compound, symmetry, method, result
thiospinel Lu₂FeS₄ (100) surface, -, ML-r2SCAN, specific surface energy 0.7 J m⁻²
Ta-Pd-Pt compound TaPd₂Pt, "I-4m2, No. 119", ML-r2SCAN, bulk modulus 251 GPa